Machine-learning estimates, not calculations

hexagonal MnBi (10$\bar{1}$0) on top of cubic SrZrO$_3$ (110)
functional: ML-predicted r2SCAN+rVV10
remark: this method failed a lab check: work of separation
work of separation: 1.36 J/m²

rhombohedral ZnPtF$_6$ (12$\bar{3}$2) on top of rhombohedral Al$_2$O$_3$ (0001)
functional: ML-predicted r2SCAN+rVV10
work of separation: 0.9 J/m²

hexagonal MoC (10$\bar{1}$0) on top of cubic Nb$_3$Pt (110)
functional: ML-predicted r2SCAN+rVV10
work of separation: 5.57 J/m²

orthorhombic Ag$_3$PS$_4$ (010) on top of tetragonal Bi$_2$O$_2$Se (101)
functional: ML-predicted r2SCAN+rVV10
work of separation: 0.43 J/m²